Surrogate-model predictions for known or invented materials.

1. Zn (P63/mmc), dilute As solute: ML-r²SCAN E_sol relative to the pure solute element 0.66 eV
2. K2CuAsSe4 (No. 75): ML-HSE06, on the structure from r2SCAN+rVV10 electronic contribution to the relative permittivity at the HSE06 level 5.64
3. a-Hf0.59Al0.41O1.49N0.203: ML-r²SCAN (remark: a learned potential made the glass) static dielectric constant ε_0 16.0
4. nickel containing dissolved arsenic at 750 kelvin: ML-r²SCAN Gibbs free energy of grain boundary segregation -0.62 eV
5. Ta3Ni5Sb5 (No. 5): ML-r²SCAN predicted bandgap 0.61 eV
6. amorphous Si59Nb29Zr7Ta5 oxide: ML-r2SCAN+rVV10 (remark: a learned potential made the glass) mass per unit volume 3.23 g/cm3
7. tetragonal germanium dioxide (100)/magnesium silicide (111): ML-r2SCAN+rVV10 (remark: this method failed a lab check) ideal work of separation 1.02 J m⁻²
8. GaB2 (P6/mmm), (10-12) surface: ML-r2SCAN+rVV10 surface energy per unit area 1.23 J m⁻²
9. CsCeAuTe3 (No. 63): ML-r2SCAN+rVV10 hole eff. mass 1.09 m_0
10. bilayer VGeTe3: ML-r2SCAN+rVV10 (remark: this method failed a lab check) W_sep 0.299 J m⁻²
11. SrCl2F8 (No. 12): ML-HSE06 predicted bandgap 5.06 eV
12. bilayer GaSnSe: ML-r2SCAN+rVV10 (remark: this method failed a lab check) W_sep 0.258 J m⁻²